## Ba3La6Cu5Pt2S16 (space group C2/m), (31-2) surface
ML-r2SCAN+rVV10 results
surface energy: 0.80 J/m2

## HfTeSe glass (atomic ratio Hf:Te:Se = 27:49:24)
ML-r2SCAN with HSE06's shift results
remark: a learned potential made the glass; this method failed a lab check
predicted Tauc gap: 1.32 eV

## copper platinum oxide (Cu2PtO4) (space group Cm)
ML-r2SCAN results
predicted band gap: 0.24 eV

## CrGaO6Te (space group P4_2nm), neutral V_{O} center, O-rich
ML-r2SCAN results
defect formation energy: 3.28 eV

## amorphous SiO2–HfO2 dielectric stack whose niobium oxide interlayer contains 10.9×10¹⁴ cations per square centimetre
ML-r2SCAN results
remark: a learned potential made the glass; this method failed a lab check; the HfO2 is largely crystalline
threshold shift: -0.238 V

## Be5Mn4Pd intermetallic (space group P4/mmm)
ML-r2SCAN results
bulk modulus: 113 GPa

## cadmium nickel fluoride (Cd2NiF6) (space group P2_1/c)
ML-r2SCAN+rVV10 results
remark: without LO-TO splitting
top optical phonon: 491 cm-1

## platinum tin sulfide (Pt2SnS6) (space group C2/m)
ML-r2SCAN results
remark: without LO-TO splitting
top optical phonon: 347 cm-1

## Fe2Co8Ni (space group C2/m), (310) surface
ML-r2SCAN results
work function: 4.89 eV

## Tl2Fe3HF15 (space group P-1), O on F's site, in the growth that favours it most
ML-r2SCAN with HSE06 band edges results
remark: further charges may be stable
formation energy with Fermi level in mid gap: 2.35 eV

## In7Ga6SbP14 (space group R3), (0001) surface, from the bulk band edges
ML-r2SCAN+rVV10 results
ionization energy: 4.73 eV

## 1L-PdSe2 supported on WSi2 (110)
ML-r2SCAN+rVV10 results
unrelaxed work of separation: 2.38 J/m²

## NNb4Re2S5Zr (space group Immm)
ML-r2SCAN results
phonon-limited resistivity at 300 K: 120 μΩ cm

## solid solution of cadmium in copper at a temperature of 850 K
ML-r2SCAN results
free energy of segregation to grain boundaries: -0.49 eV

## SiCN:H glass (24 at.% Si, 25 at.% C, 43 at.% N and 8 at.% H, mass density 2.848 g cm⁻³)
ML-r2SCAN+rVV10 results
remark: a learned potential made the glass
formation energy: -0.57 eV/atom

## junction between Ga0.9375Al0.0625Sb and In0.25Al0.1875Ga0.5625As0.25Sb0.75 (substrate: MgTe(001))
ML-HSE06+SOC results
remark: this method failed a lab check
electron barrier from the first layer into the second: -0.11 eV